Estimates, from a fitted model

Columns: ML-estimated elastic stiffness constant C12 [GPa]; ML-estimated atomic volume [Å^3]; ML-estimated heat conductivity [W m⁻¹ K⁻¹]
YbVS4 = 24.3 21 1.90
RbB6 = 35.8 11.0 38.0
Ni0.98Mn0.02O2H2 = 65 7.8 7.2
Nd3LuTl9 = 43.2 26 15.7
Zr3NiAl2C = 84 16.1 6.8
V0.33Fe0.45Si0.022Al0.198 = 103 12.4 13.1
SrFe(CO3)2 = 76 11.6 2.95
DySi6Ga6 = 47.8 18.8 17.1
Nd2Tc2S7 = 54 19.9 1.90
MgP2 = 38.1 22 7.2
K0.8Ba0.2 = 3.36 76 38.0
SmS0.75O0.25F = 81 16.4 2.67
Ti0.98Mo0.02 = 89 17.6 19.8
Ta0.9P0.1 = 160 17.4 10.4
Ti0.9Ni0.1B1.97 = 87 8.5 67
Gd3FeAl3Ge2 = 48.4 19.9 3.94
SeF6 = 3.35 14.8 1.47
B2Mo5Nd = 121 14.7 18.7
cubic Cu0.99Au0.01 (space group Fm-3m) = 123 11.8 368
Ti0.8Al0.2B1.97 = 81 8.7 55
TiC0.2275N0.6825 = 138 9.9 44.8
cubic TiBeAl (space group Fm-3m) = 61 13.8 25.4
Gd2Tl3InSe4S2 = 22.6 28 0.58
CuIr = 195 13.1 49.8